Machine-learning estimates, not calculations

Compound  Method  Remark  Result
HfB$_2$(0001) [P6/mmm] on top of Cr$_3$C$_2$(001) [Pnma]  surrogate r2SCAN+rVV10  -  interface separation energy 5.07 J m-2
CaPtO$_3$(001) [Cmcm] on top of AlGaN$_2$(010) [Pmc2$_1$] [wurtzite (10-10)]  surrogate r2SCAN+rVV10  -  interface separation energy 1.83 J m-2
TiSe(10-10) [P6$_3$/mmc] on top of SrHg(111) [Pm-3m]  surrogate r2SCAN+rVV10  -  interface separation energy 1.15 J m-2
K$_3$OI(100) [Pm-3m] on top of RbAu(110) [Pm-3m]  surrogate r2SCAN+rVV10  -  interface separation energy 0.44 J m-2
Ir$_4$Si$_5$(001) [P2$_1$/m] on top of Ba$_2$ZnO$_3$(001) [C2/c]  surrogate r2SCAN+rVV10  this method failed a lab check: work of separation  interface separation energy 1.92 J m-2
P63/mmc Tc(10-11) on Cmcm ZrSi2(010)  surrogate r2SCAN+rVV10  -  interface separation energy 5.36 J m-2
Nb(110) [Im-3m] on top of YRh$_2$(110) [Fd-3m]  surrogate r2SCAN+rVV10  -  interface separation energy 4.32 J m-2
interface between W(110) and KTaO$_3$(110)  surrogate r2SCAN+rVV10  this method failed a lab check: a work of adhesion's change between two substrates  work of interfacial separation per unit area 1.65 J m-2
V(100) [Im-3m] on top of CaHBr(001) [P4/nmm]  surrogate r2SCAN+rVV10  this method failed a lab check: work of separation  interface separation energy 0.38 J m-2
SrBi$_2$O$_4$(100) [C2/m] on top of CdZnTe$_2$(001) [P-4m2] [zincblende (100)]  surrogate r2SCAN+rVV10  -  interface separation energy 0.42 J m-2
NiSi$_2$(111) [Fm-3m] on top of WS$_2$(0001) [P6$_3$/mmc]  surrogate r2SCAN+rVV10  this method failed a lab check: work of separation  interface separation energy 0.32 J m-2
interface between Ce(001) and 4H-type SiC(11−20)  surrogate r2SCAN+rVV10  this method failed its lab check  work of interfacial separation per unit area 3.23 J m-2
B$_6$As(10-11) [R-3m] on top of CaCN$_2$(01-12) [R-3m]  surrogate r2SCAN+rVV10  -  interface separation energy 1.15 J m-2
SmRh(110) [Pm-3m] on top of NbAs(101) [I4$_1$md]  surrogate r2SCAN+rVV10  -  interface separation energy 2.84 J m-2
FeCo(110) [Pm-3m] on top of CsCl(110) [Pm-3m]  surrogate r2SCAN+rVV10  this method failed a lab check: work of separation  interface separation energy 0.5 J m-2
Mo(110) [Im-3m] on top of CrO$_2$(110) [P4$_2$/mnm]  surrogate r2SCAN+rVV10  -  interface separation energy 3.02 J m-2